Hg$_{0.0625}$Mg$_{0.9375}$S$_{0.875}$Se$_{0.125}$/Al$_{0.125}$Ga$_{0.875}$As$_{0.8125}$P$_{0.1875}$, (001) orientation, at the in-plane lattice constant of GaAs; ML-HSE06 + spin-orbit coupling (remark: this method failed a lab check); valence band offset of the first layer with respect to the second layer: -1.98 eV
Al0.9375Ga0.0625Sb/InSb on In0.75Al0.25As(001); ML-HSE06 + spin-orbit coupling (remark: this method failed a lab check); valence band offset of the first layer with respect to the second layer: -0.71 eV
MoO3 [P-1]; ML-r2SCAN meta-GGA; total (electronic + ionic) dielectric constant: 27.6
CaCuCrS$_3$ [P2$_1$/m]; ML-r²SCAN+rVV10; effective mass of electrons: 2.17 mₑ